TlF3 (Pnma), F migration by the interstitial mechanism, charge: -1, path: the easiest
functional: ML-r2SCAN on a learned potential's paths
E_m: 0.34 eV

ScP (scandium monophosphide) (#225), Sc vacancy hopping, ion charge: 3, path: the easiest
functional: ML-r2SCAN on a learned potential's paths
E_m: 2.53 eV